Surrogate-model predictions for known or invented materials (not calculations).

[ML-r2SCAN+rVV10 with HSE06 band edges] orthorhombic Tl2BeF4 (001)/rhombohedral ZnSnF6 (01-12) heterostructure: valence band offset (Tl2BeF4 relative to ZnSnF6) = 4.19 eV
[ML-r2SCAN on a learned potential's paths] tetragonal C2LiSi (I-4m2), C interstitial migration, path: the easiest: migration energy = 0.80 eV
[ML-r2SCAN] Se impurity in Ag at T = 600 K: grain boundary segregation free energy = -0.32 eV
[ML-HSE06] Ba3Ca2O5 (P-42m): estimated band-gap energy = 3.46 eV